These calculated values have been blurred a little, so none is exact

approximate HSE06 hybrid DFT run on monoclinic HfO2 (P21/c), Ba on Hf's site next to interstitial Li (remark: the host may rearrange around Ba_Hf–Li_i(+1)) finished: trap depth Ec − Et (+1/−1) = 4.06 eV